Surrogate-model predictions

| compound | space group | case | method | result |
|---|---|---|---|---|
| rutile SnO2 | - | Ta_Sn-Sn_i pair | ML-HSE06 | binding energy (positive if they attract) (Ta_Sn(+1) + Sn_i(+2) + e⁻ → Ta_Sn–Sn_i(+2)) -0.1 eV |
| wurtzite ZnO | P63mc | P on the O sublattice and the F_O substitutional defect on neighbouring sites | estimated HSE06 | binding energy evaluated at the conduction band's bottom 0.58 eV |
| bixbyite In2O3 | - | Se occupying one O site adjacent to the W_In substitutional defect | estimated HSE06 | defect-pair binding energy for Se_O(0) + W_In(+3) → Se_O–W_In(+3) 0.09 eV |
| C-type Y2O3 | - | P_O-P_O complex | estimated HSE06 | energy gain upon P_O(+3) + P_O(+3) → P_O–P_O(+6) 1.11 eV |
| wurtzite AlN | - | complex of barium substituting for aluminum and tungsten at an aluminum site | surrogate HSE06 | binding energy evaluated at the conduction band's bottom -0.22 eV |
| zinc-blende ZnSe | - | Ag on the Zn site paired with Mg at a Zn site | ML-HSE06 | binding energy (positive if they attract) (Fermi level at the valence band's top) 0.07 eV |
| rutile TiO2 | P42/mnm | Al on Ti's site next to Cl on O's site | ML-predicted HSE06 | neutral-state association energy 3.43 eV |
| β-SiC | - | H interstitial directly beside the Mn_i defect | ML-predicted HSE06 | binding energy (positive if they attract) (between neutral defects) 2.08 eV |
| monoclinic Ga2O3 | - | Mo atom occupying a Ga site next to a Sc atom occupying a Ga site | surrogate HSE06 | fixed-charge binding energy for Mo_Ga(+2) + Sc_Ga(0) → Mo_Ga–Sc_Ga(+2) 0.02 eV |
| diamond-cubic Ge | Fd-3m | nearest-neighbor pair of N substituting for Ge and a Bi atom occupying a Ge site | ML-HSE06 | E_B (neutral) 1.69 eV |
| zinc-blende InP | F-43m | Se on P's site next to Ti on In's site | ML-HSE06 | binding energy (Fermi level at the conduction band's bottom) 0.11 eV |
| silicon | - | interstitial H atom in the first coordination shell of F at an interstitial site | estimated HSE06 | binding energy at E_F = the valence band's top -0.03 eV |
| monoclinic HfO2 | - | Si on Hf's site next to interstitial Fe | surrogate HSE06 | binding energy associated with Si_Hf(0) + Fe_i(+2) → Si_Hf–Fe_i(+2) 1.48 eV |
| cubic BAs | - | W on B's site next to interstitial Li | ML-predicted HSE06 | binding energy (positive if they attract) (Fermi level at the valence band's top) -1 eV |
| rutile GeO2 | - | nearest-neighbor pair of tin on the germanium site and substitutional aluminum on the germanium sublattice | surrogate HSE06 | binding energy with the Fermi level at the valence band's top 0.05 eV |
| monoclinic ZrO2 | P21/c | Si on the Zr site next to a Zn atom occupying a Zr site | estimated HSE06 | charge-conserving binding energy for Si_Zr(0) + Zn_Zr(0) → Si_Zr–Zn_Zr(0) 1.01 eV |
| α-GaN | - | nearest-neighbor pair of an extra, interstitial K atom and P replacing a N atom | estimated HSE06 | E_B (neutral) 0.18 eV |
| bromellite (BeO) | - | nearest-neighbor pair of a H atom at an interstitial site and a Re atom occupying a Be site | surrogate HSE06 | association energy for Re_Be(0) + H_i(-1) → Re_Be–H_i(-1) 1.55 eV |
| SiGe, ordered as zinc blende (the real alloy is random) | - | one Pd atom in place of a host Ge atom as a nearest neighbour of B substituting for Ge | ML-HSE06 | fixed-charge binding energy (q = -1) 0.09 eV |
| beta-Si3N4 | - | single Te atom replacing N in the first coordination shell of the Si monovacancy | ML-predicted HSE06 | association energy for Te_N(+1) + v_Si(-1) → Te_N–v_Si(0) 6.03 eV |
| InGaZnO4 | P2/m | vacancy left by a missing Ga atom in the first coordination shell of substitutional B on the Ga site, an ordered alloy | ML-HSE06 | complex binding energy, B_Ga(0) + v_Ga(-2) → B_Ga–v_Ga(-2) 0.53 eV |
| zinc-blende ZnS | F-43m | nearest-neighbour configuration of one Sn atom in place of a host Zn atom and C substituting for S | surrogate HSE06 | charge-conserving binding energy for C_S(-2) + Sn_Zn(+2) → C_S–Sn_Zn(0) 2.89 eV |
| zinc-blende GaAs | F-43m | nearest-neighbour configuration of substitutional Cu on the Ga site and the Sr-on-Ga substitution | estimated HSE06 | association energy for Cu_Ga(0) + Sr_Ga(-1) → Cu_Ga–Sr_Ga(-1) 0.38 eV |
| tetragonal SrTiO3 | - | single F atom replacing O paired with the Al-on-Sr substitution at nearest-neighbour distance | ML-predicted HSE06 | binding energy of the +2 complex 0.01 eV |
| alpha-quartz SiO2 | P3221 | complex of Be on the Si sublattice and interstitial Li at nearest-neighbour separation | ML-HSE06 | binding energy for all-neutral constituents 7.25 eV |
| zinc-blende GaSb | - | Ga on Sb's site next to N on Sb's site | ML-HSE06 | binding energy (positive if they attract) (Ga_Sb(-1) + N_Sb(0) → Ga_Sb–N_Sb(-1)) 0.17 eV |
| bulk 2H-MoS2 | - | W on Mo's site next to interstitial Cl | ML-predicted HSE06 | pair binding energy at total charge -1 0.15 eV |
| zircon, ZrSiO4 | - | vacancy left by a missing O atom in the first coordination shell of interstitial Cl | estimated HSE06 | binding energy of the +2 complex 1.56 eV |
| CuAu-type InGaAs2 | - | C-on-As substitution and a single Br atom replacing As on neighbouring sites, an ordered alloy | surrogate HSE06 | binding energy with the Fermi level at the conduction band's bottom 0.58 eV |
| orthorhombic Si2N2O | - | single N vacancy immediately neighbouring interstitial Ni | ML-estimated HSE06 | complex binding energy with E_F at the valence band's top -1.05 eV |
| bulk 2H-WS2 | - | Ti_W-V_S complex | ML-predicted HSE06 | binding energy of the pair in charge state -1 0.34 eV |
| hexagonal La2O3 | - | nearest-neighbour pair of As on the La sublattice and P on the La sublattice | ML-HSE06 | fixed-charge binding energy for As_La(0) + P_La(+2) → As_La–P_La(+2) 0.84 eV |